Machine-learning estimates, not calculations

ML-estimated r2SCAN+rVV10 gives hexagonal NbSi2(0001) deposited on cubic GaAs(111)B (remark: this method failed a lab check: work of separation) a work of separation of 1.81 J/m². ML-estimated r2SCAN+rVV10 gives hexagonal MoSe2(0001) deposited on tetragonal K2MgH4(001) a work of separation of 0.29 J/m². ML-estimated r2SCAN+rVV10 gives tetragonal Fe2B(001) deposited on hexagonal Hf(10-10) a work of separation of 4.44 J/m². ML-estimated r2SCAN+rVV10 gives R-3c AlF3(01-12) on R3m Sb2TeSe2(0001) a work of separation of 0.22 J/m². ML-estimated r2SCAN+rVV10 predicts that monoclinic NbSe3(10-1) deposited on tetragonal AgInS2(101) (remark: this method failed a lab check: work of separation) has a work of separation of 0.36 J/m². ML-estimated r2SCAN+rVV10 predicts that cubic ScRh3(100) deposited on cubic LaMg3(100) has a work of separation of 3.7 J/m². ML-estimated r2SCAN+rVV10 gives P6/mmm SrAg5(10-10) on Im-3m Ta(110) a work of separation of 2.61 J/m². ML-estimated r2SCAN+rVV10 predicts that P63/mmc Nb2AlC(0001) on R-3m PdCoO2(01-15) has a work of separation of 4.36 J/m². ML-estimated r2SCAN+rVV10 gives R-3m TlBiS2(01-12) on P-4m2 Ga2AsP(100) [zincblende (110)] a work of separation of 0.63 J/m². ML-estimated r2SCAN+rVV10 predicts that I4/mcm W2B(211) on Pm-3m BaMoO3(100) has a work of separation of 2.95 J/m². ML-estimated r2SCAN+rVV10 gives tetragonal Ti3Ge(101) deposited on monoclinic HfZrO4(10-2) [ferroelectric hafnia (210)] (remark: this method failed a lab check: work of separation) a work of separation of 2.46 J/m². ML-estimated r2SCAN+rVV10 predicts that trigonal PtSe2(0001) deposited on tetragonal TiSb2(101) has a work of separation of 0.72 J/m². ML-estimated r2SCAN+rVV10 gives tetragonal SeO2(100) deposited on orthorhombic SnWO4(010) a work of separation of 0.29 J/m². ML-estimated r2SCAN+rVV10 predicts that cubic Li(100) deposited on tetragonal Ta2Se(001) has a work of separation of 1.04 J/m². ML-estimated r2SCAN+rVV10 predicts that cubic LaN(100) deposited on HfO2(010) (Pbca) has a work of separation of 1.96 J/m². ML-estimated r2SCAN+rVV10 predicts that hexagonal Ru(10-10) deposited on cubic SrZrO3(100) (remark: this method failed a lab check: work of separation) has a work of separation of 2.15 J/m².